Neural-network predictions for possibly hypothetical materials (not simulated directly).

[ML-DFT (r2SCAN)] fcc Al, dilute Ta solute: heat of solution from its element = -0.7 eV
[ML-DFT (r2SCAN)] C11H19NO (P-1), N and H on each other's sites, charge: 0: energy to exchange two nearby atoms = 0.4 eV